Values estimated by a neural network for possibly hypothetical materials (not simulated directly)

We ran ML-r2SCAN+rVV10 on SiH2Se (Pnna) and found that its vibrational free energy at 200 K is 119 meV/atom.

We ran ML-r2SCAN+U on CuMg$_{30}$ZnO$_{32}$ (P4/mmm) and found that its vibrational free energy at 200 K is 68 meV/atom.

We ran ML-r2SCAN+U on HgNpO4 (Immm) and found that its vibrational free energy at 200 K is 33 meV/atom.

When Zn$_2$AlCr$_3$S$_8$ (R$\bar{3}$m) is calculated with ML-r2SCAN+rVV10, the vibrational free energy at 200 K is 35 meV/atom.